Estimated by a model fitted to DFT

ML-HSE run on 3C-silicon carbide, migration of the vanadium interstitial, q=+2 finished: migration barrier = 2.85 eV
ML-estimated r²SCAN run on rock-salt titanium monocarbide, diffusion of titanium-site tin via titanium vacancies finished: migration barrier = 5.24 eV
estimated HSE run on monoclinic hafnia (P21/c), fluorine-manganese pair (F_O–Mn_i) finished: binding energy of the complex (isolated defects minus complex) for F_O• + Mn_i••• -> (F_O-Mn_i)•••• = -0.61 eV
ML-HSE run on β-gallium(III) oxide, titanium-cobalt pair (Ti_Ga–Co_i) finished: binding energy of the complex (isolated defects minus complex) for Ti_Ga× + Co_i• -> (Ti_Ga-Co_i)• = 0 eV
surrogate HSE run on theta-aluminum oxide, vacancy-vacancy pair (V_Al–V_Al) finished: binding energy of the complex (isolated defects minus complex) for V_Al′′ + V_Al′ -> (V_Al-V_Al)′′′ = 0.08 eV
ML-predicted HSE run on c-silicon, boron-palladium pair (B_Si–Pd_Si) finished: binding energy of the complex (isolated defects minus complex) for neutral defects = 0.8 eV
surrogate HSE run on zinc-blende cadmium telluride (F-43m), sulfur-tungsten pair (S_Te–W_Cd) finished: binding energy of the complex (isolated defects minus complex) for neutral defects = 0.23 eV
ML-HSE run on IGZO (P2/m), oxygen-antimony pair (O_Ga–Sb_Ga), an ordered alloy finished: binding energy of the complex (isolated defects minus complex) for O_Ga′ + Sb_Ga•• -> (O_Ga-Sb_Ga)• = 1.34 eV
surrogate HSE run on zinc-blende gallium(III) arsenide, fluorine-hafnium pair (F_As–Hf_Ga) finished: binding energy of the complex (isolated defects minus complex) for F_As•• + Hf_Ga• -> (F_As-Hf_Ga)••• = -0.2 eV
surrogate HSE run on monoclinic ZrO2 (P21/c), Ta on Zr's site next to Ti on Zr's site finished: binding energy of the complex (isolated defects minus complex) for Fermi level at the host's own trapped hole's level = -0.16 eV
ML-predicted HSE run on hexagonal lanthana, vacancy-manganese pair (V_La–Mn_i) finished: binding energy of the complex (isolated defects minus complex) for V_La′′′ + Mn_i′ -> (V_La-Mn_i)′′′′ = 0.17 eV
ML-predicted r²SCAN run on tetragonal stannous oxide, migration of the tungsten interstitial, q=0 finished: migration barrier = 1.27 eV
ML-estimated HSE run on zinc-blende SiGe, manganese-manganese pair (Mn_i–Mn_i), an ordered alloy finished: binding energy of the complex (isolated defects minus complex) for Mn_i× + Mn_i× -> (Mn_i-Mn_i)× = 0.85 eV
surrogate HSE run on wurtzite zinc(II) oxide, molybdenum-chlorine pair (Mo_Zn–Cl_i) (remark: shallow levels aren't counted) finished: (2+/1+) double donor level above the valence band = 2.04 eV
ML-predicted HSE run on α-gallium(III) nitride, nitrogen-nickel pair (N_i–Ni_i) finished: binding energy of the complex (isolated defects minus complex) for n-type limit, E_F = E_c = 0.97 eV
ML-predicted HSE run on wurtzite beryllia (P63mc), indium-chlorine pair (In_Be–Cl_i) finished: binding energy of the complex (isolated defects minus complex) for In_Be′ + Cl_i′′′ -> (In_Be-Cl_i)′′′′ = 1.06 eV